# Approximate values from a learned model (not first-principles results)

According to ML-HSE06 + spin-orbit coupling, In0.5Ga0.5Sb/In0.375Al0.625As0.875Sb0.125 on In0.875Al0.125As(001) (remark: this method failed a lab check) has a band offset VBM(In$_{0.5}$Ga$_{0.5}$Sb) − VBM(In$_{0.375}$Al$_{0.625}$As$_{0.875}$Sb$_{0.125}$) of 0.91 eV.
According to ML-HSE06 + spin-orbit coupling, the AlAs$_{1-x}$Sb$_x$ (x = 0.5625)/In$_{0.6875}$Al$_{0.3125}$As$_{0.25}$P$_{0.75}$ heterojunction, strained to GaSb (001) (remark: this method failed a lab check) has a band offset VBM(AlAs$_{0.4375}$Sb$_{0.5625}$) − VBM(In$_{0.6875}$Al$_{0.3125}$As$_{0.25}$P$_{0.75}$) of 0.25 eV.
At the ML-HSE06 + spin-orbit coupling level, the In$_x$Al$_{1-x}$Sb (x = 0.125)/MgSe heterojunction, strained to Zn$_{0.625}$Cd$_{0.375}$Se (001) (remark: this method failed a lab check) shows a band offset VBM(In$_{0.125}$Al$_{0.875}$Sb) − VBM(MgSe) of 2.54 eV.
According to ML-HSE06 + spin-orbit coupling, the Al$_x$Ga$_{1-x}$As (x = 0.1875)/Al$_{0.5}$Ga$_{0.5}$As$_{0.75}$Sb$_{0.25}$ heterojunction, strained to In$_{0.125}$Al$_{0.875}$As (110) (remark: this method failed a lab check) has a band offset VBM(Al$_{0.1875}$Ga$_{0.8125}$As) − VBM(Al$_{0.5}$Ga$_{0.5}$As$_{0.75}$Sb$_{0.25}$) of -0.16 eV.
According to ML-HSE06 + spin-orbit coupling, the In$_x$Ga$_{1-x}$As (x = 0.25)/Al$_{0.1875}$Ga$_{0.8125}$As$_{0.5625}$Sb$_{0.4375}$ heterojunction, strained to InP (001) (remark: this method failed a lab check) has a band offset VBM(In$_{0.25}$Ga$_{0.75}$As) − VBM(Al$_{0.1875}$Ga$_{0.8125}$As$_{0.5625}$Sb$_{0.4375}$) of -0.18 eV.
At the ML-HSE06 + spin-orbit coupling level, AlAs0.6875Sb0.3125/In0.8125Al0.0625Ga0.125As on InP(001) (remark: this method failed a lab check) shows a band offset VBM(AlAs$_{0.6875}$Sb$_{0.3125}$) − VBM(In$_{0.8125}$Al$_{0.0625}$Ga$_{0.125}$As) of -0.16 eV.
At the ML-HSE06 + spin-orbit coupling level, AlP/In0.75Al0.25Sb on InP(001) (remark: this method failed a lab check) shows a band offset VBM(AlP) − VBM(In$_{0.75}$Al$_{0.25}$Sb) of -1.51 eV.
According to ML-HSE06 + spin-orbit coupling, the In$_{0.0625}$Ga$_{0.9375}$As$_{0.6875}$Sb$_{0.3125}$/In$_{0.875}$Ga$_{0.125}$As$_{0.625}$P$_{0.375}$ heterojunction, strained to In$_{0.75}$Al$_{0.25}$P (001) (remark: this method failed a lab check) has a band offset VBM(In$_{0.0625}$Ga$_{0.9375}$As$_{0.6875}$Sb$_{0.3125}$) − VBM(In$_{0.875}$Ga$_{0.125}$As$_{0.625}$P$_{0.375}$) of 0.35 eV.